Estimates, from a fitted model

Columns: ML-estimated lattice constant c [nm]; ML-estimated formation enthalpy [eV/atom]; ML-estimated highest zone-centre phonon frequency [cm⁻¹]; ML-estimated Debye θ [K]; ML-estimated room-temperature thermal conductivity [W/(m K)]
tetragonal SnK₃NaO₄ (I4₁/a): 0.906, -1.81, 647, 300, 1.52
tetragonal TbSi₂S₂ (I4/mmm): 1.247, -1.19, 461, 370, 12.0
tetragonal SmGe₃Rh (I4mm): 1.017, -0.73, 270, 300, 18.0
rhombohedral Mo₂PbO₆ (R-3m): 0.946, -1.85, 829, 320, 5.4
rhombohedral KGe₇ (R-3m): 1.195, -0.06, 268, 280, 9.1
hexagonal Ga₂Mn₃Dy₃Ge (P-62m): 0.4238, -0.56, 248, 300, 2.26
trigonal Rb₃As₅O₉ (P31m): 0.663, -1.62, 807, 200, 1.58
hexagonal SnLiN (P6₃mc): 0.892, -0.32, 621, 350, 5.9
Y3Mn9(OH)19Br8 (R-3): 0.950, -1.69, 2327, 310, 1.60
hexagonal In₀.₃₉B₂N₀.₆₁ (P6/mmm): 0.862, -0.12, 1526, 580, 24.1
TaAg3F8 (I4/mmm): 1.033, -2.26, 625, 170, 0.61
rhombohedral SnCs₄Cl₆ (R-3c): 1.788, -1.96, 203, 130, 0.324
tetragonal Cu₂ZnSn₀.₉Ge₀.₁Se₄ (I-4): 1.109, -0.49, 241, 250, 3.39
Fe0.97Ru0.03B2 (R-3m): 0.754, -0.19, 852, 710, 26.9
hexagonal La₃Ag₀.₈₂SnS₆.₉₄Se₀.₀₆ (P6₃): 0.608, -1.76, 390, 260, 0.88
tetragonal NdMgAsO (P4/nmm): 1.018, -2.24, 431, 360, 4.21
hexagonal SrRbSb (P-62m): 0.664, -0.87, 134, 170, 0.99
rhombohedral NbCaN₂ (R-3m): 1.650, -1.56, 634, 670, 18.4
rhombohedral Li₃O₁₂S₃V (R-3): 1.073, -1.98, 1284, 410, 2.06
trigonal Sc₁₈Na₂Si₁₇ (P31m): 0.565, -0.79, 406, 520, 9.5
tetragonal Ti₂NiTb (P4/nmm): 0.643, -0.23, 269, 260, 6.1
SrHoCuFeO5 (P4mm): 0.766, -2.50, 656, 410, 4.23
hexagonal PtCeAs (P6₃/mmc): 0.842, -1.32, 203, 230, 2.19
trigonal MgLi₂BaP₂O₈ (P-3m1): 0.866, -2.99, 1135, 530, 2.71